Machine-learning estimates, not calculations

{"compound": "3C-SiC", "system": "B_Si-Sn_C complex", "method": "ML-predicted HSE06", "remark": "shallow levels aren't counted", "transition level above valence band (+1/0) [eV]": 1.02}
{"compound": "wurtzite AlN", "system": "Mn substituting for Al with the Ti_Al substitutional defect as its nearest neighbour", "method": "ML-predicted HSE06", "binding energy (positive if they attract) (Mn_Al(+1) + Ti_Al(+1) → Mn_Al–Ti_Al(+2)) [eV]": -0.42}
{"compound": "hexagonal GaN", "system": "one Mo atom in place of a host Ga atom and Na at an interstitial site on neighbouring sites", "method": "ML-predicted HSE06", "E_B (neutral) [eV]": 0.4}
{"compound": "zircon, ZrSiO4", "system": "1NN complex of Be substituting for Si with Ca at a site normally held by Si", "method": "surrogate HSE06", "complex binding energy for total charge -1 [eV]": 1.64}
{"compound": "zinc-blende InP", "system": "+3 state of Al in interstitial configuration", "method": "estimated r2SCAN", "migration barrier [eV]": 1.46}
{"compound": "TiO2", "space_group": "P42/mnm", "system": "selenium migration by the interstitial mechanism, rutile, charge 0", "method": "ML-predicted HSE06", "long-range migration barrier [eV]": 1.02}
{"compound": "low quartz (SiO2)", "system": "complex of K at an interstitial site and the Ca_Si substitutional defect at nearest-neighbour separation", "method": "surrogate HSE06", "binding energy (positive if they attract) (Fermi level at mid-gap) [eV]": 2.68}
{"compound": "2H-WS2", "space_group": "P63/mmc", "system": "one N atom in place of a host S atom adjacent to the Sn-on-W substitution", "method": "estimated HSE06", "association energy for N_S(-1) + Sn_W(-1) → N_S–Sn_W(-2) [eV]": -0.27}
{"compound": "ferroelectric orthorhombic HfO2", "system": "1NN complex of Ta on the Hf sublattice with Cr at an interstitial site", "method": "estimated HSE06", "binding energy (positive if they attract) (Ta_Hf(-5) + Cr_i(-2) → Ta_Hf–Cr_i(-7)) [eV]": -0.13}
{"compound": "cubic diamond (C)", "system": "substitutional Si on the C sublattice paired with interstitial Be", "method": "ML-HSE06", "remark": "shallow levels aren't counted", "thermodynamic charge transition level (+1/0) from the valence band [eV]": 3.26}
{"compound": "β-Si3N4", "system": "complex of phosphorus in place of one silicon atom and interstitial sodium", "method": "ML-predicted HSE06", "pair binding energy for a Fermi level at mid-gap [eV]": -0.65}
{"compound": "orthorhombic Si2N2O", "system": "Be on Si's site next to a vacancy of N", "method": "ML-predicted HSE06", "remark": "shallow levels aren't counted", "transition level for +2/+1 relative to the VBM [eV]": 0.27}